Machine-learning estimates, not calculations

silicon, interstitial C beside substitutional P on the Si sublattice | estimated HSE06 (remark: shallow levels aren't counted) | +1/0 level below the conduction band minimum 0.57 eV
monoclinic ZrO2 [P21/c], Li_Zr-Y_Zr pair | ML-predicted HSE06 | Fermi-level-dependent binding energy at mid-gap -0.39 eV
4H-SiC, F-on-C substitution as a nearest neighbour of one Te atom in place of a host C atom | ML-predicted HSE06 | binding energy (positive if they attract) (F_C(+1) + Te_C(+1) → F_C–Te_C(+2)) 1.19 eV
SiO2, Al in interstitial configuration carrying total charge -1, α-quartz | ML-predicted HSE06 | migration energy 1.45 eV
monoclinic Ga2O3, one F atom in place of a host O atom with a single C interstitial as its nearest neighbour | surrogate HSE06 | charge-conserving binding energy for F_O(+1) + C_i(+2) → F_O–C_i(+3) -0.73 eV
hexagonal GaN, nearest-neighbour configuration of the F interstitial and an interstitial C atom | surrogate HSE06 (remark: shallow levels aren't counted) | position of the +1/0 level above the VBM 1.88 eV
rutile SnO2, complex of substitutional copper on the tin sublattice and an extra, interstitial nickel atom | ML-HSE06 (remark: shallow levels aren't counted) | E(+1/0) − E_VBM 1.22 eV
α-Al2O3, O at an interstitial site immediately neighbouring one Zn atom in place of a host Al atom | ML-HSE06 | binding energy of the complex formed via Zn_Al(+1) + O_i(+1) → Zn_Al–O_i(+2) 0.37 eV
ZnO, Re on interstitial sites in charge state +4, wurtzite | estimated r2SCAN | activation energy for migration 1.41 eV
polar orthorhombic HfO2, complex of silicon in place of one oxygen atom and tungsten substituting for hafnium | estimated HSE06 (remark: shallow levels aren't counted) | energy of the +4/+2 transition above the valence band top 2.47 eV
zinc-blende BAs, Ga on B's site next to Si on B's site | ML-estimated HSE06 | pair binding energy (Ga_B(0) + Si_B(+1) → Ga_B–Si_B(+1)) -0.04 eV
Si3N4, Sb on interstitial sites in charge state -1, β-phase | ML-estimated r2SCAN | migration barrier 0.31 eV
bixbyite In2O3 [Ia-3], single O interstitial in the first coordination shell of Na occupying one In site | ML-HSE06 | binding energy, neutral complex from neutral partners 2.57 eV
bixbyite Sc2O3, +3 state of Mo_i | ML-estimated r2SCAN | migration barrier 2.38 eV
wurtzite AlN [P63mc], Mn on Al's site next to interstitial N | surrogate HSE06 (remark: shallow levels aren't counted) | +2/+1 thermodynamic level below the CBM 5.03 eV
quartz-type GeO2, N_O-Ti_Ge complex | ML-estimated HSE06 | binding energy (positive if they attract) (N_O(0) + Ti_Ge(0) → N_O–Ti_Ge(0)) -0.24 eV